Machine-learning estimates, not calculations

hexagonal Nb5N6(0001) deposited on rhombohedral Ga2O3(0001) by surrogate r2SCAN+rVV10 (remark: this method failed a lab check: work of separation) => interface separation energy 3.9 J m-2
Re(0001)/NbO(110) (niobium monoxide structure) interface by surrogate r2SCAN+rVV10 (remark: this method has passed no lab check, and failed one on pairs that react) => work of interfacial separation per unit area 3.6 J m-2